Formula; Space group; Functional; States at the Fermi level [per eV per atom]
Ba2Pd4SnBi3; P-4m2, tetragonal; ML-r²SCAN; 0.548
Mg3Pd2In3; C2/m; ML-r²SCAN; 0.298
Sc2FeSb; Cmcm, orthorhombic; ML-r²SCAN; 0.425
ZnTiRh2; P4/mmm; ML-r²SCAN; 0.165
La4NbCo5; P4/mmm, tetragonal; ML-r²SCAN; 0.562
Mn2FeAgP2; Pmc2_1, orthorhombic; ML-r²SCAN; 0.222
Sr2Ag4HfSb3; P-4m2, tetragonal; ML-r²SCAN+rVV10; 0.318
NiTe2Pt3Se8; I4mm; ML-r²SCAN+rVV10; 0.202
YSn12BiSe9S5; P2/c, monoclinic; ML-r²SCAN+rVV10; 0.0197
Hf2Ta2Mo3Pt; P-1, triclinic; ML-r²SCAN; 0.616
Hf6TiSi9; P-1, triclinic; ML-r²SCAN; 0.266
ScCrMnC2; C2/m, monoclinic; ML-r²SCAN; 0.352